Mn2PtGaO6 (R3) by ML-r²SCAN → shear modulus 72 GPa